## B5Br2Ga5H24O2 in C2/c
ML-r2SCAN+rVV10 results
electron density-of-states effective mass: 1.50 m_e

## B5NdO10Zn in P21
ML-r2SCAN results
electron effective mass along c: 0.66 m_e

## Cs2LiAlSb2 in Ibam
ML-r2SCAN+rVV10 results
predicted direct band gap: 1.42 eV

## AlMnSi2 in P21/m
ML-r2SCAN results
ρλ product along the least favorable axis: 76 ×10⁻¹⁶ Ω m²